Lu2NiO4 (Pbca) by ML-r2SCAN+U and HSE06 → static dielectric constant ε0 13.7
ZnSnP2 (I-42d) by ML-DFT (r2SCAN) → static dielectric constant ε0 12.7
Ba2Sr2Te2SeO (C2/m) by ML-r2SCAN and r2SCAN+rVV10 → static dielectric constant ε0 12.7
Ba2Ge3O8 (Aea2) by ML-DFT (r2SCAN) → static dielectric constant ε0 9.0